Surrogate-model predictions

Task: estimate the ML-estimated HSE result for Hf on Ga's site next to S on N's site in wurtzite GaN (P63mc).
Answer: binding energy (energy released on pairing) for EF at midgap -0.75 eV

Q: What does ML-predicted HSE give for a substitutional silicon atom complexed with a substitutional gold atom in C (Fd-3m)?
A: The binding energy (energy released on pairing) for neutral pair from neutral constituents is 1.1 eV.

Q: What does ML-predicted HSE give for Ge on Si's site next to Se on Si's site in 3C-SiC (F-43m)?
A: The binding energy (energy released on pairing) for EF at midgap is -0.04 eV.

Task: estimate the estimated HSE result for an interstitial sodium atom complexed with a substitutional silicon atom in Ge-I.
Answer: binding energy (energy released on pairing) for neutral pair from neutral constituents -0.01 eV